Cu₃ZnCr₄O₁₂ [Im3̄] | ML-r2SCAN+U | density: 5.90 g/cm^3
Sr₂HfMg₂Zr₂ [P4/mmm] | ML-DFT-r2SCAN | density: 4.65 g/cm^3
Ca₄Mg₃CuTe₆ [P1̄] | ML-DFT-r2SCAN | density: 4.25 g/cm^3
Sr3Rh2(SeO3)6 [R-3c] | ML-DFT-r2SCAN | density: 4.74 g/cm^3
BaIr₂P₂ [I4/mmm] | ML-r2SCAN+rVV10 | density: 9.9 g/cm^3
Ti2W2C3 [C2/m] | ML-DFT-r2SCAN | density: 10.4 g/cm^3
CsDyO₂ [R3̄m] | ML-r2SCAN+rVV10 | density: 7.53 g/cm^3
La₈Bi₂Sb₄As [Cmce] | ML-r2SCAN+rVV10 | density: 6.78 g/cm^3
CuAg₄Ni₄ [I4/mmm] | ML-DFT-r2SCAN | density: 10.0 g/cm^3
Ca₂Bi₂Se₅ [P3̄m1] | ML-r2SCAN+rVV10 | density: 5.90 g/cm^3
Nd₂Ti₄Ni₇Sb₆ [C2] | ML-DFT-r2SCAN | density: 7.63 g/cm^3
C8Au [I4/mmm] | ML-DFT-r2SCAN | density: 5.67 g/cm^3
Hf2VAuC [P4/mmm] | ML-DFT-r2SCAN | density: 12.8 g/cm^3
ThOs₂Ge₂ [Cmmm] | ML-DFT-r2SCAN | density: 13.4 g/cm^3
In₁₈SnTe₁₂Pt₆O₃ [C2/m] | ML-DFT-r2SCAN | density: 7.76 g/cm^3
PbMoIr2Al [I-4m2] | ML-DFT-r2SCAN | density: 12.8 g/cm^3
BaInZn [C2/m] | ML-DFT-r2SCAN | density: 5.79 g/cm^3
pyrochlore Cd₂Ta₂O₇ | ML-r2SCAN+rVV10 | density: 8.42 g/cm^3
NH4Ag(C2O4)2 [P21/c] | ML-r2SCAN+rVV10 | density: 2.83 g/cm^3
Ra₂Sc₂O₅ [R3̄m] | ML-DFT-r2SCAN | density: 6.91 g/cm^3
Tl₂MnSeS₂ [Cmcm] | ML-r2SCAN+rVV10 | density: 6.34 g/cm^3
Zr₁₀Zn₃Ga₂₅Ag₂ [P3̄1c] | ML-DFT-r2SCAN | density: 7.44 g/cm^3
YCo₃P₂ [P6/mmm] | ML-DFT-r2SCAN | density: 7.05 g/cm^3
Cu₂Mo₂Te₅ [P3̄] | ML-r2SCAN+rVV10 | density: 7.29 g/cm^3